1. a-SiO₂/a-HfO₂ interface with Ba–La oxide interlayer (cation ratio 75:25): ML-r²SCAN (remark: a learned potential made the glass; this method failed a lab check; the HfO2 is largely crystalline) change in threshold voltage -1.213 V
2. (NH₄)₂B₁₂H₁₂ (space group Fm-3, no. 202): ML-r²SCAN+rVV10 electron effective mass 0.94 m_e
3. TiTe₂–1L-PbI₂ interface: ML-r²SCAN+rVV10 unrelaxed work of adhesion 0.20 J/m2
4. Be₈Hg₂Bi₆S₁₉ (space group P-42m, no. 111), at 300 K: ML-r²SCAN lattice contribution to thermal conductivity in the isotopically pure limit 1.46 W m⁻¹ K⁻¹
5. Sr3EuTlHg2O14 (space group C2): ML-HSE predicted bandgap 2.01 eV
6. amorphous germanium-antimony-tellurium-sulfur (49 at.% Ge, 29 at.% Sb, 8 at.% Te and 14 at.% S): ML-r²SCAN with HSE06's shift (remark: a learned potential made the glass; this method failed a lab check) predicted Tauc gap 0.28 eV
7. Ga₂GeSe₂ (space group P3m1, no. 156): ML-r²SCAN and r²SCAN+rVV10 high-frequency dielectric constant ε∞ 8.5
8. Ta2Al2SnPt4Au2 (space group P4/mmm), (001) surface: ML-r²SCAN+rVV10 workfunction 4.68 eV
9. Pt2W2SO7 (space group Pnna), (100) surface, from the bulk band edges: ML-HSE VBM depth below vacuum 6.40 eV
10. Ga₈Se₃S₉ (space group P-1, no. 2), Se on the Ga site, in the growth that favours it most: ML-r²SCAN+rVV10 with HSE06 band edges (remark: further charges may be stable) defect formation enthalpy with the Fermi energy at midgap 1.60 eV
11. Ga₇Te₁₀ (01-12) with a Ti₃Al (0001) overlayer: ML-r²SCAN+rVV10 (remark: this method failed a lab check) work per unit area to separate the interface into two free surfaces 2.23 J/m2
12. ScBeFeCoO (space group P-3c1): ML-r²SCAN predicted bandgap 0.00 eV
13. Sc₃Be₂Al₂PN₈ (space group I-4, no. 82): ML-r²SCAN predicted bandgap 2.71 eV
14. a-Ba-Te-Ti-O (cation ratio Ba:Te:Ti = 50:42:8): ML-r²SCAN+rVV10 (remark: a learned potential made the glass) E 34.1 GPa
15. ZnO₂H₂ (001)/SnSe₂ (0001) heterostructure: ML-r²SCAN+rVV10 with HSE06 band edges valence band offset Ev(ZnO₂H₂) − Ev(SnSe₂) -1.11 eV
16. MgCd2HgTe2Se2 (space group P-1), (1-10) surface: ML-r²SCAN VBM depth below vacuum 5.78 eV